Properties predicted by machine learning:

crystalline Ru3Mo on amorphous ZrO2, with 7 O/nm² at the interface by ML-r²SCAN (remark: a learned potential made the glass; this method failed a lab check) => effective work function 5.03 eV
CdCuAgSiTe4 in No. 82, barium-on-silver substitution (Ba_Ag) by ML-DD-RSH-CAM (remark: further charges may be stable) => transition level above valence band (+1/0) 1.33 eV
Al2Rh4MgSc in No. 123 by ML-r²SCAN => shear modulus 97 GPa
InCa3N3 in No. 62, interstitial indium (In_i) by ML-r2SCAN with HSE06 band edges (remark: further charges may be stable) => transition level above valence band (+1/0) 1.82 eV
RaGe4O9 in No. 100 by ML-r²SCAN => predicted band gap 3.82 eV
interface between Ni(001) and IrO2(110) by ML-r2SCAN+rVV10 (remark: this method failed a lab check) => work of separation 3.12 J/m²
WMn2Se4 in No. 1 by ML-r²SCAN => predicted band gap 0.00 eV
Mo2InCdMnZrS7 in No. 2 by ML-r²SCAN => electron effective mass 1.36 electron masses
pyrochlore Sn2Lu2O7, gallium-on-lutetium substitution (Ga_Lu) by ML-HSE06 (remark: further charges may be stable) => transition level above valence band (+1/0) 0.40 eV
C10H11NOS in No. 2 by ML-r²SCAN => shear modulus 4.84 GPa
amorphous Y50Nb40La10 oxynitride with 68% N by ML-r2SCAN+rVV10 (remark: a learned potential made the glass) => Young's modulus 113 GPa
Rb3KTi2O6 in No. 148 by ML-r²SCAN => electron effective mass 1.10 electron masses
Ta3SeBr7 (2L) by ML-r2SCAN+rVV10 (remark: this method failed a lab check) => work of separation 0.253 J/m²
amorphous Nb52As48 oxynitride with 19% N by ML-r²SCAN (remark: a learned potential made the glass) => formation energy -1.95 eV/atom
YBrF2 in R-3m, (0001) surface, from the bulk band edges by ML-r²SCAN => ionization energy 8.03 eV
Ni2FeTeO6 in No. 14 by ML-r2SCAN+U and HSE06 => static dielectric constant 12.7
AuTcTi4 in No. 167 by ML-r²SCAN => plasma frequency 2.66 eV
a-Al21.1Ca10.1Mg9.7B3.1O56 by ML-r2SCAN with HSE06's shift (remark: a learned potential made the glass; this method failed a lab check) => predicted Tauc gap 5.28 eV
Nb5Sn2Se2 in No. 166 by ML-r²SCAN => formation energy -0.42 eV per atom
SnAlInO5 in No. 9 by ML-HSE06, on the structure from r2SCAN+rVV10 => electronic permittivity in HSE06 3.55
RuSb2(010) grown on MgTi2O5(001), coincidence cell 3 by ML-r2SCAN+rVV10 with HSE06 band edges => valence offset (film less substrate) 2.32 eV
La5Si3O in No. 140, (102) surface by ML-r²SCAN => work function 2.58 eV
SnCa4S5 in No. 139, indium-on-tin substitution (In_Sn) by ML-r2SCAN+rVV10 with HSE06 band edges (remark: further charges may be stable) => transition level above valence band (0/-1) 0.32 eV
CuGa2AsS2 in I-4m2, interstitial H, in the growth that favours it most by ML-r2SCAN with HSE06 band edges (remark: further charges may be stable) => formation energy with Fermi level in mid gap 1.62 eV